ML-r2SCAN+rVV10 gives Mo(110) bonded to Sn-terminated CaSnO3(010) (remark: this method failed a lab check) a reversible work per unit area to separate the interface into two free surfaces of 3.14 J/m^2.
ML-r2SCAN+rVV10 gives Cu(001) on TiAl-ended Ti3AlC(001) (antiperovskite structure) (remark: this method failed a lab check) a reversible work per unit area to separate the interface into two free surfaces of 3.21 J/m^2.